Tl2Te3W9Se17 [P1] by ML-r2SCAN+rVV10 shifted to the HSE06 gap -> E_onset (direct absorption, α = 10/μm) 1.96 eV
K2ZnP4O12 [Cc] by ML-r2SCAN shifted to the HSE06 gap -> E_onset (direct absorption, α = 10/μm) 8.73 eV
Ca2As9P15Os6Pt8 [P-43m] by ML-r2SCAN shifted to the HSE06 gap -> E_onset (direct absorption, α = 10/μm) 1.64 eV
Nd2O2CN2 [P-3m1] by ML-r2SCAN shifted to the HSE06 gap -> E_onset (direct absorption, α = 10/μm) 5.80 eV
Ga3Sr5F19 [I4/m] by ML-r2SCAN shifted to the HSE06 gap -> E_onset (direct absorption, α = 10/μm) 9.42 eV
FrV2O13I3 [Ima2] by ML-r2SCAN shifted to the HSE06 gap -> E_onset (direct absorption, α = 10/μm) 3.19 eV
BeCd2O3 [Cmcm] by ML-r2SCAN shifted to the HSE06 gap -> E_onset (direct absorption, α = 10/μm) 3.71 eV
K3AuI2 [Immm] by ML-r2SCAN+rVV10 shifted to the HSE06 gap -> E_onset (direct absorption, α = 10/μm) 4.06 eV
YGaF6 [Fm-3m] by ML-r2SCAN shifted to the HSE06 gap -> E_onset (direct absorption, α = 10/μm) 9.88 eV
AlAcSr2S5 [Cmc2_1] by ML-r2SCAN shifted to the HSE06 gap -> E_onset (direct absorption, α = 10/μm) 4.43 eV
CdTlI2Br [Cmcm] by ML-r2SCAN shifted to the HSE06 gap+SOC -> E_onset (direct absorption, α = 10/μm) 3.67 eV
Tl6H14N4O8S2 [Cc] by ML-r2SCAN+rVV10 shifted to the HSE06 gap -> E_onset (direct absorption, α = 10/μm) 3.55 eV
SrNa3Br5 [P4_1] by ML-r2SCAN+rVV10 shifted to the HSE06 gap -> E_onset (direct absorption, α = 10/μm) 6.32 eV
CrIn2TeF8 [P-1] by ML-r2SCAN+U+rVV10 shifted to the HSE06 gap -> E_onset (direct absorption, α = 10/μm) 4.04 eV
Pb2NaCsCl6 [R3] by ML-r2SCAN+rVV10 shifted to the HSE06 gap -> E_onset (direct absorption, α = 10/μm) 4.40 eV
TlRb3Br4 [I4/mmm] by ML-r2SCAN+rVV10 shifted to the HSE06 gap -> E_onset (direct absorption, α = 10/μm) 4.53 eV
β-GaGeTe by ML-r2SCAN shifted to the HSE06 gap -> E_onset (direct absorption, α = 10/μm) 2.29 eV
AlLiTeSe [I2_12_12_1] by ML-r2SCAN+rVV10 shifted to the HSE06 gap -> E_onset (direct absorption, α = 10/μm) 4.21 eV
Zr2InPrO7 [P2/c] by ML-r2SCAN+U shifted to the HSE06 gap -> E_onset (direct absorption, α = 10/μm) 5.86 eV
CoFeGeO4 [Imma] by ML-r2SCAN+U shifted to the HSE06 gap -> E_onset (direct absorption, α = 10/μm) 3.21 eV
In16H14FeN6Ga4 [P-1] by ML-r2SCAN+rVV10 shifted to the HSE06 gap -> E_onset (direct absorption, α = 10/μm) 2.11 eV
Pr3Bi2RhO9 [P-3m1] by ML-r2SCAN shifted to the HSE06 gap -> E_onset (direct absorption, α = 10/μm) 3.18 eV
Tm2ONBr [I-4m2] by ML-r2SCAN+rVV10 shifted to the HSE06 gap -> E_onset (direct absorption, α = 10/μm) 4.51 eV
Rb2GeAs2S6 [P-3] by ML-r2SCAN+rVV10 shifted to the HSE06 gap -> E_onset (direct absorption, α = 10/μm) 2.92 eV
Li2RbKSi2F12 [C2] by ML-r2SCAN shifted to the HSE06 gap -> E_onset (direct absorption, α = 10/μm) 10.62 eV
S26H42Si2 [P-1] by ML-r2SCAN+rVV10 shifted to the HSE06 gap -> E_onset (direct absorption, α = 10/μm) 5.02 eV
HgCsSb [Pbca] by ML-r2SCAN shifted to the HSE06 gap -> E_onset (direct absorption, α = 10/μm) 1.73 eV
CuBiCsCl6 [C2] by ML-r2SCAN+rVV10 shifted to the HSE06 gap -> E_onset (direct absorption, α = 10/μm) 3.71 eV
PtTh4O10 [I4/m] by ML-r2SCAN shifted to the HSE06 gap -> E_onset (direct absorption, α = 10/μm) 4.36 eV
Li2V2P6O21 [P6_3/m] by ML-r2SCAN shifted to the HSE06 gap -> E_onset (direct absorption, α = 10/μm) 3.01 eV
Y3BS6 [P-3] by ML-r2SCAN shifted to the HSE06 gap -> E_onset (direct absorption, α = 10/μm) 3.51 eV
MgAgAlF6 [P312] by ML-r2SCAN shifted to the HSE06 gap -> E_onset (direct absorption, α = 10/μm) 8.37 eV